Estimates, from a fitted model

# ML-estimated electron affinity [electron-volts]; ML-estimated melting temperature T_m [kelvins]
CsPd = 1.5 802
Cs₁.₉₂N₀.₀₈H₀.₄₈TeCl₆ [Fm3̄m, no. 225] = 3.2 758
iridium tungsten sulfide (Ir₀.₉₈W₀.₀₂S₁.₉) = 5.0 1669
manganese platinum sulfide (Mn₂Pt₃S₅) = 4.6 1422
CaCu₂GeSe₄ = 3.8 1106
Rb1.88N0.12H0.48SeCl6 = 3.5 644
Sc2Se3 = 4.1 1813
C₃CsHgN₃Se₃ [P2₁/c, no. 14] = 3.1 481